Surrogate-model predictions

| Compound | Symmetry | System | Theory | Result |
|---|---|---|---|---|
| 3C-SiC | F-43m | B on C's site next to Zr on Si's site | estimated DFT-HSE06 | E$_{bind}$ (positive means attraction) for B$_{C}^{-}$ + Zr$_{Si}^{0}$ -> (B$_{C}$-Zr$_{Si}$)$^{-}$ -0.11 eV |
| monoclinic HfO2 | P21/c | Re on Hf's site next to Zr on Hf's site | ML-DFT-HSE06 | E$_{bind}$ (positive means attraction) for Re$_{Hf}^{2-}$ + Zr$_{Hf}^{0}$ -> (Re$_{Hf}$-Zr$_{Hf}$)$^{2-}$ 0.06 eV |